* SrRu2In2 (I4/mmm): ML-r2SCAN reflectance (633 nm) 55.6 %